Properties predicted by machine learning for known or invented materials

AuBa [R-3m]; ML-r²SCAN+rVV10; C11: 38 GPa
Ce3Rh4Zr [P4/mmm]; ML-r²SCAN; C11: 150 GPa
Al2CaBa3 [P4mm]; ML-r²SCAN; C11: 32 GPa
Mg2Mn(AsO4)2 [P21/c]; ML-r²SCAN+U; C11: 137 GPa
YTe [C2/m]; ML-r²SCAN+rVV10; C11: 90 GPa
Bi6InYb3La2Br4O16 [C2/m]; ML-r²SCAN; C11: 139 GPa
Ta2HfO7 [Cm]; ML-r²SCAN; C11: 332 GPa
V2Sr2O7 [P-1]; ML-r²SCAN; C11: 114 GPa